Estimated by a model fitted to DFT

1. I4/mmm Pt2Si(100) on Fm-3m Co2FeAl(100): estimated r2SCAN+rVV10 work of separation 3.62 J/m²
2. hexagonal niobium diboride (11-20)/hexagonal nickel antimonide (0001) interface: estimated r2SCAN+rVV10 work of separation 3.8 J/m²
3. tetragonal strontium hydride bromide (001)/orthorhombic zinc orthostannate (001) [spinel (100)] interface: estimated r2SCAN+rVV10 work of separation 0.42 J/m²
4. titanium disilicide (010) [Fddd]/cubic yttrium monoselenide (100) interface: estimated r2SCAN+rVV10 work of separation 1.49 J/m²
5. cubic erbium antimonide (100)/cation-ordered rock-salt lithium orthoniobate (100) interface: estimated r2SCAN+rVV10 (remark: this method failed a lab check: work of separation) work of separation 0.7 J/m²
6. cubic iridium (111)/rhombohedral copper indium oxide (11-20) interface: estimated r2SCAN+rVV10 (remark: this method failed a lab check: work of separation) work of separation 1.79 J/m²
7. orthorhombic YGe3 (010)/orthorhombic strontium hafnate (101) interface: estimated r2SCAN+rVV10 (remark: this method failed a lab check: work of separation) work of separation 2.42 J/m²
8. pyrite-type copper disulfide (100)/bcc niobium (100) interface: estimated r2SCAN+rVV10 work of separation 5.15 J/m²
9. cubic ZrIr3 (100)/Ruddlesden-Popper Ba2ZrS4 (001) interface: estimated r2SCAN+rVV10 (remark: this method failed a lab check: work of separation) work of separation 1.87 J/m²
10. tetragonal Ti5Se4 (110)/cubic CoGa (111) interface: estimated r2SCAN+rVV10 work of separation 2.15 J/m²
11. cubic LaPt2 (111)/hexagonal molybdenum diselenide (0001) interface: estimated r2SCAN+rVV10 (remark: this method failed a lab check: work of separation) work of separation 1.27 J/m²
12. tetragonal diiron boride (001)/cubic hafnium nitride (100) interface: estimated r2SCAN+rVV10 work of separation 3.07 J/m²